Estimates, from a fitted model

Columns: ML-estimated room-temperature thermal conductivity [W/(cm K)]; ML-estimated volume per atom [Å³]; ML-estimated formation enthalpy [eV/atom]; ML-estimated Debye characteristic temperature [K]
Cs₃F₈GeI | 0.0054, 21.8, -2.62, 160
KLaS₆Zr₂ | 0.0141, 25.6, -1.95, 250
Fe₅O₁₂Yb₃ | 0.052, 11.75, -2.49, 480
FOPr | 0.0490, 15.18, -4.16, 380
Li₀.₂Pt₀.₈ (Im3̄m) | 0.501, 14.56, -0.25, 270
CrNbTe | 0.058, 19.34, -0.26, 260
Hf₃O₁₂Tm₄ | 0.0235, 12.70, -3.92, 430
Sc2Ge2O7 (C2/m) | 0.078, 12.27, -2.87, 550
SbAsS3 | 0.0104, 23.6, -0.24, 200
Dy₁.₉₂Ho₀.₀₈S₃ | 0.0161, 22.1, -2.34, 290
Li₆Se₁₁V₂Y₂ | 0.0088, 21.6, -1.33, 230
H2OICl | 0.0089, 19.01, -0.59, 160
Ti₀.₁SbZr₀.₉Co | 0.119, 18.46, -0.77, 390
As₈Ca₃Eu₅Sn₂ | 0.0133, 27.2, -1.15, 230
Al₁₁MoSm | 0.128, 17.29, -0.25, 440
Cl₃Cs₃I₆Sb₂ (P3̄m1) | 0.00277, 41.8, -1.17, 120